Estimated by a model fitted to DFT

GaSb (gallium antimonide), migration of the Ca_Ga–V_Ga pair, charge state +2 | ML-estimated r2SCAN | migration barrier: 1.8 eV
rhombohedral lanthanum aluminate, diffusion of interstitial molybdenum, charge state +2 | estimated r2SCAN | migration barrier: 1.64 eV
m-zirconia, Y_Zr–Be_Zr | ML-predicted HSE06 | E_b (Fermi level at the host's own trapped hole's level, isolated defects minus complex): 1.13 eV
HfZrO4 (HZO) (Pc), Ta_Zr–Ta_Hf, an ordered alloy | ML-estimated HSE06 | E_b (Ta_Hf′′′ + Ta_Zr^{×} ⇌ (Ta_Hf-Ta_Zr)′′′, isolated defects minus complex): 0.56 eV
ZnO (zinc oxide), Sr_Zn–Sr_Zn | surrogate HSE06 | E_b (neutral pair from neutral constituents, isolated defects minus complex): -0.1 eV
CuAu-I ordered InGaAs2, F_i–Mg_In, an ordered alloy | ML-estimated HSE06 | E_b (Mg_In′ + F_i′ ⇌ (Mg_In-F_i)′′, isolated defects minus complex): -0.06 eV
GaAs (gallium arsenide), Na_Ga–Mn_Ga | surrogate HSE06 | E_b (Mn_Ga^{×} + Na_Ga^{×} ⇌ (Mn_Ga-Na_Ga)^{×}, isolated defects minus complex): 0.55 eV
ferroelectric orthorhombic hafnium oxide, V_O–Sn_Hf | ML-HSE06 | E_b (Sn_Hf′ + V_O^{×} ⇌ (Sn_Hf-V_O)′, isolated defects minus complex): 1.68 eV
cassiterite (tin dioxide), Na_Sn–Mn_Sn | ML-predicted HSE06 (remark: shallow levels aren't counted) | (2+/+) double donor level above the valence band: 0.12 eV
tetragonal strontium titanate, Sb_Sr–Mg_Ti | ML-predicted HSE06 | E_b (neutral pair from neutral constituents, isolated defects minus complex): 3.9 eV
wurtzite AlN (P63mc), In on Al's site next to In on Al's site | ML-estimated HSE06 | E_b (In_Al^{×} + In_Al^{×} ⇌ (In_Al-In_Al)^{×}, isolated defects minus complex): -0.06 eV
GaN (gallium nitride), O_i–Li_Ga | ML-predicted HSE06 | E_b (Li_Ga^{•} + O_i^{•} ⇌ (Li_Ga-O_i)^{••}, isolated defects minus complex): 2.13 eV